Rough figures, taken from calculations and perturbed at random

approximate DFT-HSE06 predicts that Al on the Hf site adjacent to Y on the Hf site in monoclinic HfO2 (remark: the host may rearrange around Al_Hf–Y_Hf(0); the host may rearrange around Al_Hf(+1); the host may rearrange around Y_Hf(+1)) has a binding energy (positive if they attract) (Fermi level at the host's own trapped hole's level) of 0.83 eV.
approximate DFT-HSE06 predicts that N on the O site adjacent to an interstitial H atom in β-Ga2O3 has a binding energy (positive if they attract) (N_O(-1) + H_i(+1) → N_O–H_i(0)) of 1.76 eV.